Q: What does ML-r2SCAN shifted to the HSE06 gap give for ordered K0.5Rb0.5CaF3 [Pm-3m]?
A: The refractive index at long wavelengths is 1.415.

Q: What does ML-r2SCAN shifted to the HSE06 gap give for Ca3NbO5 [P-1]?
A: The refractive index at long wavelengths is 2.06.

Q: What does ML-r2SCAN shifted to the HSE06 gap give for Pr2BeSb2O9 [Pnma]?
A: The refractive index at long wavelengths is 1.94.

Task: estimate the ML-r2SCAN+U+rVV10 shifted to the HSE06 gap result for Cr3SCl7 [P3m1].
Answer: refractive index at long wavelengths 2.12

Task: estimate the ML-r2SCAN shifted to the HSE06 gap result for Na2UTiP4 [P2/m].
Answer: refractive index at long wavelengths 3.95

Task: estimate the ML-r2SCAN+rVV10 shifted to the HSE06 gap result for Li5PS4Cl2 [Amm2].
Answer: refractive index at long wavelengths 1.91

Q: What does ML-r2SCAN+U shifted to the HSE06 gap give for Ni2MnF6 [I4/m]?
A: The refractive index at long wavelengths is 1.560.

Q: What does ML-r2SCAN shifted to the HSE06 gap give for BiTiVO6 [R-3]?
A: The refractive index at long wavelengths is 2.47.

Q: What does ML-r2SCAN+rVV10 shifted to the HSE06 gap give for InMoGeF6 [P3m1]?
A: The refractive index at long wavelengths is 1.83.

Q: What does ML-r2SCAN+rVV10 shifted to the HSE06 gap give for BaLaAgSSe2 [Cmcm]?
A: The refractive index at long wavelengths is 2.48.

Task: estimate the ML-r2SCAN shifted to the HSE06 gap result for ordered Cs0.5K1.5F3 [P1].
Answer: refractive index at long wavelengths 1.471

Task: estimate the ML-r2SCAN+rVV10 shifted to the HSE06 gap result for SrNaTeBr [R-3m].
Answer: refractive index at long wavelengths 2.01